Estimates from a network trained on simulations for materials that may not exist

Cu4MgPb (space group F-43m, #216)
functional: ML-r²SCAN
Im ε_inter at ħω = 5 eV: 6.08

hexagonal CrSb(10-10) grown on trigonal ZrTe2(0001)
functional: ML-r2SCAN+rVV10
Φ(film) − Φ(substrate): -0.05 eV